Machine-learning estimates, not calculations

triclinic HfZrO4 (001) [baddeleyite (001)] with a tetragonal Nb5Si3 (100) overlayer
functional: ML-r2SCAN+rVV10
remark: this method failed a lab check: work of separation
work of separation: 2.21 J m⁻²